crystal	symmetry	case	theory	electron work function [eV]
CoNiY$_{2}$(112)	No. 123	-	ML-r²SCAN	3.10
YbAl3	Pmmn	(001) surface	ML-PBEsol	3.81
CoMgScY(001)	No. 99	-	ML-r²SCAN	3.30
Pu2Ni	I4/mmm	(001) surface	ML-PBEsol	3.13